Estimates from a network trained on simulations for known or invented materials (not simulated directly):

With ML-r²SCAN+rVV10, we obtain for a (10-14)-oriented Mg3 N6 Se2 surface [R-3] an ionization energy of 5.3 eV.
With an ML model of the study of adsorption in HSE06 (starting from r²SCAN's structures), we obtain for a (111)-oriented Cr1 Mn2 V1 surface [P4/mmm] an adsorption energy of OH by HSE06 of -1.5 eV.
With ML-DFT (r2SCAN), we obtain for Ca3 O4 Zn1 [P3121] a mean lattice thermal conductivity with one isotope of each element at 300 K by the Boltzmann equation in r2SCAN of 3 W/(m K).
With ML-DFT (r2SCAN), we obtain for Al1 Ca1 La1 [C2/m] a bulk modulus of 34 GPa.
Calculations on As2 Ga1 Li1 Zn1 [Fdd2] with ML-DFT (r2SCAN) yield a static dielectric constant of 17.
Calculations on R-3m As(0001) on Pm-3n Nb3Au(100), fit 2 with ML-r²SCAN+rVV10 (remark: this method failed a lab check) yield a work of separation of 2.6 J/m².
With ML-r²SCAN+rVV10, we obtain for Be1 F4 Ni1 [Cmcm] a bulk modulus of 75 GPa.
Calculations on Co3 Cu3 Mo1 Ti2 [Pmma] with ML-DFT (r2SCAN) yield a shear modulus of 77 GPa.